formula & space group & functional & imaginary dielectric function ε2 (interband only) at 5 eV \\
\hline
tetragonal SnMgHf₆ & P4/mmm & ML-r2SCAN meta-GGA & 7.56 \\
CaPtGaBi2 & I4mm & ML-r2SCAN meta-GGA & 6.85 \\
MgZnAg2Sb2 & C2/m & ML-r2SCAN meta-GGA & 6.02 \\
tetragonal AuZr₄Ge & P4/mcc & ML-r2SCAN meta-GGA & 8.8 \\
hexagonal Zn₂Mg₁₆La₃Ca₂ & P6̄ & ML-r2SCAN meta-GGA & 2.88 \\
Au2Ir2Zn & C2/c & ML-r2SCAN meta-GGA & 7.03 \\
GdSn3B2 & P6/mmm & ML-r2SCAN meta-GGA & 8.43 \\
rhombohedral ZrSc₂InN₄ & R3m & ML-r2SCAN meta-GGA & 7.41 \\